Values estimated by a neural network:

- AlGa3P4 (P-43m): ML-r2SCAN effective hole mass 0.48 m0
- W8N (Fmm2), (100) surface: ML-r2SCAN surface energy per unit area 2.94 J/m2
- IrLa3O6 (R3), temperature: 300: ML-r2SCAN direction-averaged phonon thermal conductivity of the isotopically pure crystal at room temperature from the Boltzmann transport equation with r2SCAN 4.1 W/(m·K)
- non-crystalline Si0.63Sc0.25Ta0.12O1.46N0.32: an ML model of a learned potential specific mass 3.46 g/cm³
- orthorhombic LiH2PO4 (Pna21, orthorhombic), antisite P on the Li sublattice (P_{Li}), optimal growth conditions for forming the defect: ML-r2SCAN with HSE06 band edges (remark: further charges may be stable) formation energy (EF = Eg/2) 4.20 eV
- non-crystalline Ge18As15Se67 (at.%): ML-HSE06 (remark: a learned potential made the glass) predicted band gap Eg excluding band-tail states 2.36 eV
- hexagonal HfRuC (P-62m, hexagonal), Ru_C + C_Ru antisite pair, charge: 0: ML-r2SCAN formation energy of a close antisite pair 3.80 eV
- P21/m PbTi3O7(001) on F-43m CdS(110): ML-r2SCAN+rVV10 with HSE06 band edges valence-band edge of PbTi3O7 above that of CdS -0.50 eV
- orthorhombic Sr2Mg3S5 (Cmc21, orthorhombic), F at the S position (F_{S}): ML-DD-RSH-CAM (remark: further charges may be stable) (0/−) defect level above the top of the valence band 4.14 eV
- trigonal Sr5Al9Ag3Pt6 (P312, trigonal): ML-r2SCAN plasma frequency 3.65 eV
- Mn3FeSiTe3O12 (Pbca): ML-HSE06 high-frequency dielectric constant 4.00
- ScIr2Au7 (C2/c): ML-r2SCAN+rVV10 predicted VBM–CBM gap 0.00 eV
- rhombohedral Na3CoFe4O12 (R-3, rhombohedral): ML-r2SCAN bulk modulus K 102 GPa
- (0001)-oriented hexagonal YHgHf2N2 surface (P63/mmc, hexagonal): ML-r2SCAN work function Φ 4.11 eV
- trigonal Ca7Sb6Se2S15 (P3m1, trigonal): ML-r2SCAN+rVV10 effective hole mass 1.10 m0
- BaSr2Al2P4 (C2/m), V on Al's site: ML-r2SCAN with HSE06 band edges (remark: further charges may be stable) (0/−) defect level above the top of the valence band 1.00 eV